Machine-learning estimates, not calculations

When Mo2C(111) on a RuIn3(001) substrate is calculated with ML-r2SCAN+rVV10 (remark: this method failed a lab check: work of separation), the separation work is 2.9 J/m².

When β-W(111) on a Zr5Te6(10-10) substrate is calculated with ML-r2SCAN+rVV10, the separation work is 3.13 J/m².

When rock salt-type SrO(110) covered by Cu(111) is calculated with ML-r2SCAN+rVV10 (remark: this method failed a lab check: a work of adhesion's change between two substrates), the ideal work of separation (W_sep) is 1.26 J/m².

When SrY2O4(100) on a CaO2H2(0001) substrate is calculated with ML-r2SCAN+rVV10, the separation work is 0.82 J/m².

When IrGe(011) on a RbTbSe2(0001) substrate is calculated with ML-r2SCAN+rVV10 (remark: this method failed a lab check: work of separation), the separation work is 0.44 J/m².

When In(101) on an IrO2(101) substrate is calculated with ML-r2SCAN+rVV10, the separation work is 2.29 J/m².

When I4/mmm WSi2(110) on R-3m RbYS2(10-11) is calculated with ML-r2SCAN+rVV10 (remark: this method failed a lab check: work of separation), the separation work is 0.79 J/m².

When TiB2(0001) on a hexagonal NbN(10-10) substrate is calculated with ML-r2SCAN+rVV10, the separation work is 5.25 J/m².

When Pm-3m BaZrO3(100) on Pnnm RuP2(101) is calculated with ML-r2SCAN+rVV10, the separation work is 1.63 J/m².

When ScPt(111) on a Ti2InN(0001) substrate is calculated with ML-r2SCAN+rVV10, the separation work is 3.74 J/m².

When TmTl(111) on a ZrB12(111) substrate is calculated with ML-r2SCAN+rVV10, the separation work is 3.39 J/m².

We ran ML-r2SCAN+rVV10 on R-3 La4Ti3O12(10-14) on C2/c BiO2(100) and found that its separation work is 1.27 J/m².

When P4/mbm Ta3B2(111) on R3m NiS(02-21) is calculated with ML-r2SCAN+rVV10, the separation work is 3.82 J/m².

We ran ML-r2SCAN+rVV10 on Hf(10-11) on a V8N(110) substrate and found that its separation work is 4.13 J/m².

We ran ML-r2SCAN+rVV10 on K2Te(110) on a CdSnP2(110) substrate and found that its separation work is 0.57 J/m².

When Pnma BaH2(001) on Pnma LaAsTe(101) is calculated with ML-r2SCAN+rVV10, the separation work is 0.92 J/m².

When R-3 MgTiO3(0001) on P63/m AcCl3(10-10) is calculated with ML-r2SCAN+rVV10, the separation work is 0.45 J/m².

We ran ML-r2SCAN+rVV10 on PdHg(101) on an InF3(10-14) substrate (remark: this method failed a lab check: work of separation) and found that its separation work is 0.78 J/m².

We ran ML-r2SCAN+rVV10 on ZrSiS(001) on a TaC(100) substrate and found that its separation work is 0.83 J/m².

We ran ML-r2SCAN+rVV10 on MgIn2S4(100) on a HfGeO4(001) substrate and found that its separation work is 0.35 J/m².

When R-3m Ba2NF(0001) on P63/mmc TlInS2(0001) is calculated with ML-r2SCAN+rVV10, the separation work is 0.39 J/m².

When VTc(110) on an YGe3(021) substrate is calculated with ML-r2SCAN+rVV10, the separation work is 3.27 J/m².

We ran ML-r2SCAN+rVV10 on VB2(10-12) on a Na3AgO2(110) substrate (remark: this method failed a lab check: work of separation) and found that its separation work is 2.36 J/m².

When PbTe(110) on a BeO(0001)B substrate is calculated with ML-r2SCAN+rVV10, the separation work is 0.59 J/m².

We ran ML-r2SCAN+rVV10 on rock salt-type TaC(110) covered by Cd(0001) (remark: this method has passed no lab check, and failed one on pairs that react) and found that its ideal work of separation (W_sep) is 2.28 J/m².

When VNi3(001) on a SrNbO3(010) substrate is calculated with ML-r2SCAN+rVV10, the separation work is 3.05 J/m².

When Ir(111) on a NdPt2(100) substrate is calculated with ML-r2SCAN+rVV10, the separation work is 3.77 J/m².

When Sn-terminated 211 MAX-type Ti2SnC(0001) covered by Zr(0001) is calculated with ML-r2SCAN+rVV10 (remark: this method has passed no lab check, and failed one on pairs that react), the ideal work of separation (W_sep) is 3.42 J/m².

We ran ML-r2SCAN+rVV10 on Fddd TiSi2(010) on Pm-3m LaZn(110) and found that its separation work is 2.4 J/m².

When ZrB2(0001) on a Ti3AlC2(0001) substrate is calculated with ML-r2SCAN+rVV10, the separation work is 8.59 J/m².

We ran ML-r2SCAN+rVV10 on Pm-3m TiTc(111) on Pm-3n Nb3Pt(100) and found that its separation work is 5.22 J/m².

When R-3m Bi(01-12) on P6/mmm HfB2(11-20) is calculated with ML-r2SCAN+rVV10, the separation work is 1.97 J/m².